Neural-network predictions for real and hypothetical materials:

[an ML model of the study of adsorption in HSE06 (starting from r2SCAN's structures)] Lu2Mn2Sn(100) slab (space group P4/mbm): HSE06 adsorption energy of H = -0.88 eV
[ML-RPBE] Ba3AlN3(100) slab (space group P2_1/c): nitrogen adsorption energy calculated with the RPBE functional = 0.79 eV
[ML-r²SCAN] Rh15Zn12Al2As2(001) slab (space group C2/m): adsorption energy E_ads of F at the r2SCAN level = -0.14 eV
[ML-BEEF-vdW, on RPBE's structures] Zn3Ga3Sn (space group P63/mmc), (10-11) surface: BEEF-vdW adsorption energy of CO = -0.20 eV
[ML-RPBE] NiPt3Ge4(10-2) slab (space group P2_1/m): oxygen adsorption energy calculated with the RPBE functional = 0.80 eV
[ML-r²SCAN] CrOsO4 (space group C2/m), (20-1) surface: E_ads of NH2 (r2SCAN) = -0.45 eV
[an ML model of the study of adsorption in HSE06+D4 (starting from r2SCAN's structures)] ZrGa3C4(103) slab (space group I4/mmm): adsorption energy of hydrogen from HSE06 with the D4 dispersion correction = -1.06 eV
[ML-RPBE] Y3Si(100) slab (space group Pm-3n): oxygen adsorption energy calculated with the RPBE functional = -3.56 eV
[ML-RPBE] Co2NiGe (space group Fm-3m), (110) surface: sulfur adsorption energy calculated with the RPBE functional = -1.82 eV
[ML-RPBE] ThSi2 (space group Cmmm), (130) surface: hydrogen adsorption energy calculated with the RPBE functional = -0.25 eV
[an ML model of the study of adsorption in HSE06 (starting from r2SCAN's structures)] HfMn6Ga6(114) slab (space group Immm): HSE06 adsorption energy of H = -0.83 eV
[ML-BEEF-vdW, on RPBE's structures] NpB4 (neptunium tetraboride) (space group P4/mbm), (001)-oriented surface: energy of adsorption Ead of nitrogen at the BEEF-vdW level = -2.02 eV
[an ML model of the study of adsorption in HSE06 (starting from r2SCAN's structures)] CrAl3(210) slab (space group Pm-3m): HSE06 adsorption energy of H = -0.25 eV
[an ML model of the study of adsorption in HSE06+D4 (starting from r2SCAN's structures)] W2Ge(111) slab (space group Pbcn): adsorption energy of hydrogen from HSE06 with the D4 dispersion correction = -1.14 eV
[ML-r²SCAN] Hf2O3 (space group Cmcm), (131) surface: E_ads of OH (r2SCAN) = -2.72 eV
[an ML model of the study of adsorption in HSE06 (starting from r2SCAN's structures)] Sr2HfO4 (space group I4/mmm), (107) surface: HSE06 adsorption energy of F = 0.01 eV
[ML-r²SCAN] Sc2Ir5RuRh (space group P4mm), (100) surface: adsorption energy E_ads of S at the r2SCAN level = -3.13 eV
[ML-RPBE] YNi (space group R-3m), (0001) surface: energy of adsorption of CO (GGA-RPBE) = -1.30 eV
[ML-RPBE] Sc7Ge2S6(111) slab (space group Pc): nitrogen adsorption energy calculated with the RPBE functional = -0.14 eV
[an ML model of the study of adsorption in HSE06 (starting from r2SCAN's structures)] Mg3Ti2Ni3Bi(10-10) slab (space group P-3m1): HSE06 adsorption energy of OH = -1.91 eV
[ML-r²SCAN] Ca6Au5Bi(010) slab (space group Cmmm): adsorption energy E_ads of O at the r2SCAN level = -1.15 eV
[ML-r²SCAN] Te3AlO (space group Cmcm), (101) surface: adsorption energy E_ads of F at the r2SCAN level = -0.68 eV
[an ML model of the study of adsorption in HSE06 (starting from r2SCAN's structures)] CaAg2Ga(101) slab (space group Pnma): HSE06 adsorption energy of COOH = -1.53 eV
[ML-r²SCAN] Mn3Co5N2(001) slab (space group Immm): adsorption energy E_ads of S at the r2SCAN level = -1.70 eV
[an ML model of the study of adsorption in HSE06+D4 (starting from r2SCAN's structures)] Ti3Tc2Zn(001) slab (space group P4/mmm): adsorption energy of sulfur from HSE06 with the D4 dispersion correction = -3.77 eV
[an ML model of the study of adsorption in HSE06 (starting from r2SCAN's structures)] NaAlSe2(110) slab (space group I-42d): HSE06 adsorption energy of H = 1.19 eV
[ML-r²SCAN] ZrCd(100) slab (space group P4/nmm): E_ads of NH3 (r2SCAN) = -1.02 eV
[an ML model of the study of adsorption in HSE06+D4 (starting from r2SCAN's structures)] ZrTi2O6(20-1) slab (space group C2/m): adsorption energy of hydrogen from HSE06 with the D4 dispersion correction = 0.44 eV
[ML-r²SCAN] Rh3Ga(10-10) slab (space group P6_3/mmc): adsorption energy E_ads of H at the r2SCAN level = -0.58 eV
[an ML model of the study of adsorption in HSE06 (starting from r2SCAN+rVV10's structures)] Ge5Te4S(010) slab (space group Imm2): HSE06 adsorption energy of S = 0.80 eV
[ML-r²SCAN] ZrPd6Sn (space group P4/mmm), (201) surface: adsorption energy E_ads of H at the r2SCAN level = -0.75 eV
[ML-RPBE] Na2PtCuTe2(011) slab (space group P2_1/c): oxygen adsorption energy calculated with the RPBE functional = 1.23 eV